Estimates, from a fitted model

For each compound: ML-estimated static dielectric constant; ML-estimated Debye temperature θ_D [K]; ML-estimated polycrystalline Young's modulus [gigapascals]; ML-estimated bandgap [eV]
Ca4InB3O10: 10.2, 501, 110, 5.2
monoclinic Ca4ErFe3O10 (Cm): 19.3, 468, 150, 2.2
V1.6As0.4O5: 14.2, 442, 90, 2.2
LuAsO3 (Pnma): 11.9, 323, 110, 4.0
Li2V2Se3O12: 14.2, 369, 66, 2.6
SrTi0.2Hf0.8O3: 39.7, 484, 240, 4.2
Tb7Ta3Ti3O24: 33.8, 455, 220, 3.5
KCa2As3O10: 8.8, 390, 80, 4.8
TiGaNbTe6: 24.0, 184, 49, 0.30
Na2TiMgN6O13: 6.8, 366, 47, 3.1
Ni(PO3)2: 6.0, 557, 130, 5.0
Ba5Sr2Y2O10: 23.2, 330, 120, 4.4
Al0.94In0.06N: 9.5, 867, 300, 5.3
KLiO: 10.0, 400, 51, 4.0
Ti10Se19: 65, 232, 56, 0.05
Sc2NiO4: 12.9, 555, 190, 3.4